Formula; Space group; Functional; Formation enthalpy [eV atom⁻¹]
sodium manganese silicide (NaMn4Si2); Cmmm; ML-DFT (r2SCAN); -0.14
vanadium cadmium silicide (V5CdSi); P4/mmm; ML-DFT (r2SCAN); -0.09
ScPd3Zr2; P4122; ML-DFT (r2SCAN); -0.71
BaSbTe3; P213; ML-DFT (r2SCAN); -0.85
tin sulfide (Sn7S4); P-6m2; ML-DFT (r2SCAN); -0.23
Tb(SO3)F; R3m; ML-DFT (r2SCAN); -2.79
TaO2Cl2; C2/m; ML-optB86b-vdW; -2.02
strontium ruthenium sulfide (Sr3Ru2S4); Fdd2; ML-DFT (r2SCAN); -1.45